Task: estimate the ML-DD-RSH-CAM result for N vacancy in GaY2N3 in Cc (remark: further charges may be stable).
Answer: transition level ε(0/1+) measured down from the CBM 0.51 eV

Q: What does ML-r²SCAN with HSE06 band edges give for Mg_Li in Li4 O5 U1 in I4/m, #87 (remark: further charges may be stable)?
A: The transition level ε(0/1+) measured down from the CBM is 1.08 eV.

Q: What does ML-r²SCAN with HSE06 band edges give for Ga_Lu in Ga1 Lu1 O3 in R-3, #148 (remark: further charges may be stable)?
A: The transition level ε(0/1+) measured down from the CBM is 4.69 eV.

Task: estimate the ML-r²SCAN with HSE06 band edges result for N on Se's site in PdSe in P42/mbc (remark: further charges may be stable).
Answer: transition level ε(0/1+) measured down from the CBM 0.50 eV

Task: estimate the ML-r²SCAN with HSE06 band edges result for N_O in Au2 Ba1 O4 in I4_1/a, #88 (remark: further charges may be stable).
Answer: transition level ε(0/1+) measured down from the CBM 2.69 eV

Task: estimate the ML-HSE result for interstitial O in ZnSnO3 in R-3 (remark: further charges may be stable).
Answer: transition level ε(0/1+) measured down from the CBM 2.23 eV

Task: estimate the ML-r²SCAN with HSE06 band edges result for V_Ti in Al4 Ba2 O13 Sb2 Ti1 in P2_1/m, #11 (remark: further charges may be stable).
Answer: transition level ε(0/1+) measured down from the CBM 3.61 eV

Task: estimate the ML-r²SCAN with HSE06 band edges result for Cl_O in Lu1 Nb1 O4 in I4_1/a, #88 (remark: further charges may be stable).
Answer: transition level ε(0/1+) measured down from the CBM 1.45 eV

Q: What does ML-r²SCAN with HSE06 band edges give for Cl_Te in Te1 Zn1 (remark: further charges may be stable)?
A: The transition level ε(0/1+) measured down from the CBM is 0.16 eV.

Task: estimate the ML-HSE result for H on O's site in Sr2CaO3 in P-3m1 (remark: further charges may be stable).
Answer: transition level ε(0/1+) measured down from the CBM 1.26 eV

Task: estimate the ML-r²SCAN+rVV10 with HSE06 band edges result for Na_S in As1 Na3 S4 in I-43m, #217 (remark: further charges may be stable).
Answer: transition level ε(0/1+) measured down from the CBM 1.10 eV

Task: estimate the ML-DD-RSH-CAM result for Al on As's site in Fr3AlAs2 in P-1 (remark: further charges may be stable).
Answer: transition level ε(0/1+) measured down from the CBM 0.69 eV

Task: estimate the ML-r²SCAN with HSE06 band edges result for O_i in K2 O7 W2 in P-1, #2 (remark: further charges may be stable).
Answer: transition level ε(0/1+) measured down from the CBM 3.52 eV

Task: estimate the ML-r²SCAN+rVV10 with HSE06 band edges result for Re_Mo in Mo1 S1 Se1 in R3m, #160 (remark: further charges may be stable).
Answer: transition level ε(0/1+) measured down from the CBM 0.30 eV

Task: estimate the ML-r²SCAN+rVV10 with HSE06 band edges result for Ag_i in Ag1 Al5 Se8 in P-42m, #111 (remark: further charges may be stable).
Answer: transition level ε(0/1+) measured down from the CBM 0.13 eV

Task: estimate the ML-r²SCAN with HSE06 band edges result for Se_P in Al3 P2 Rb1 Se2 in P-4m2, #115 (remark: further charges may be stable).
Answer: transition level ε(0/1+) measured down from the CBM 0.05 eV

Task: estimate the ML-r²SCAN with HSE06 band edges result for W_Ta in Ba1 F7 Ta1 in Pa-3, #205 (remark: further charges may be stable).
Answer: transition level ε(0/1+) measured down from the CBM 3.36 eV

Q: What does ML-r²SCAN with HSE06 band edges give for B_C in C2 Ca1 in I4/mmm, #139 (remark: further charges may be stable)?
A: The transition level ε(0/1+) measured down from the CBM is 0.05 eV.

Task: estimate the ML-DD-RSH-CAM result for H_i in O4 Sc1 Sm1 in Cmmm, #65 (remark: further charges may be stable; 4f levels left out).
Answer: transition level ε(0/1+) measured down from the CBM 3.53 eV

Task: estimate the ML-HSE result for In vacancy in Ca7ZnIn16O32 in P-1 (remark: further charges may be stable).
Answer: transition level ε(0/1+) measured down from the CBM 2.18 eV

Q: What does ML-r²SCAN with HSE06 band edges give for F_Se in S2 Sc2 Se1 in Immm, #71 (remark: further charges may be stable)?
A: The transition level ε(0/1+) measured down from the CBM is 0.02 eV.

Task: estimate the ML-DD-RSH-CAM result for La on Ba's site in BaYCuTe3 in Cmcm (remark: further charges may be stable).
Answer: transition level ε(0/1+) measured down from the CBM 0.04 eV

Q: What does ML-HSE give for La_Ba in Ba2 K3 Sb3 Sr1 in Pnma, #62 (remark: further charges may be stable)?
A: The transition level ε(0/1+) measured down from the CBM is 0.05 eV.

Task: estimate the ML-HSE result for Te_Al in Al4 Sn1 Te7 in Pc, #7 (remark: further charges may be stable).
Answer: transition level ε(0/1+) measured down from the CBM 1.61 eV